Surrogate-model predictions

{"formula": "monoclinic gallium sesquioxide", "case": "Al(Ga)-Re(Ga) pair", "xc": "ML-HSE", "association energy (Al(Ga)⁰ + Re(Ga)⁺² -> (Al(Ga)–Re(Ga))⁺², energy cost of separating the pair) [eV]": -0.03}
{"formula": "SiC (carborundum)", "sg": "No. 216", "case": "vacancy-mediated tantalum diffusion on the carbon sublattice, 3C, q = 0", "xc": "ML-estimated r²SCAN", "migration barrier [eV]": 5.6}
{"formula": "m-hafnium(IV) oxide", "case": "B(Hf)-Ta(Hf) pair", "xc": "surrogate HSE", "association energy (B(Hf)⁰ + Ta(Hf)⁺¹ -> (B(Hf)–Ta(Hf))⁺¹, energy cost of separating the pair) [eV]": 0.3}
{"formula": "ordered Hf0.5Zr0.5O2", "sg": "No. 7", "case": "iron diffusing interstitially, ordered ferroelectric, q = +2", "xc": "estimated r²SCAN", "migration barrier [eV]": 2.17}